Rough figures, taken from calculations and perturbed at random.

Entry for interstitial H at the Si0.75Ge0.25/Si(001) interface (0.84 x 10^14 cm^-2) (remark: the alloy is an ordered stand-in): approximate r2SCAN energy of segregation from the silicon interior to the interface = 0.0 eV.
[approximate HSE06] The energy of segregation from the silicon interior to the interface for interstitial Li at the Si0.75Ge0.25/Si(001) interface (1.69 x 10^14 cm^-2) (remark: the alloy is an ordered stand-in) is about -0.03 eV.
The interfacial segregation energy relative to bulk Si0.75Ge0.25 for the Si0.75Ge0.25/Si(001) heterostructure with an interfacial Ge or Si atom replaced by C (1.69 x 10^14 cm^-2) (remark: the alloy is an ordered stand-in), according to approximate r2SCAN, is about -0.1 eV.
Applied to Mn in place of Ga or In at the interface of In0.25Ga0.75As on GaAs(001) (1.56×10¹⁴ per cm²), approximate r2SCAN gives the interfacial segregation energy relative to bulk GaAs as about -0.21 eV.
In the case of As in place of Ge or Si at the interface of Si0.5Ge0.5 on Si(111) (0.65×10¹⁴ per cm²) (remark: the alloy is an ordered stand-in), the energy of segregation from the silicon interior to the interface from approximate r2SCAN is about -0.05 eV.
If approximate HSE06 is used for Tl in place of Ge or Si at the interface of Si on Si0.75Ge0.25(001) (1.66×10¹⁴ per cm²) (remark: the alloy is an ordered stand-in), the resulting interfacial segregation energy relative to bulk Si0.75Ge0.25 is 0.0 eV.
Entry for selenium sitting on arsenic or phosphorus sites where the In0.5Ga0.5As layer meets the underlying InP(001) (1.43 x 10^14 cm^-2): approximate HSE06 interfacial segregation energy relative to bulk InP = -0.06 eV.
With approximate r2SCAN, the interfacial segregation energy relative to bulk In0.5Ga0.5P for boron sitting on gallium or indium sites where the In0.5Ga0.5P layer meets the underlying GaAs(001) (0.78 x 10^14 cm^-2) is about -0.11 eV.
We consider S replacing N at the interface between AlN and the GaN(0001) substrate (2.85 x 10^14 cm^-2), for which the approximate r2SCAN interfacial segregation energy relative to bulk GaN is about 0.06 eV.
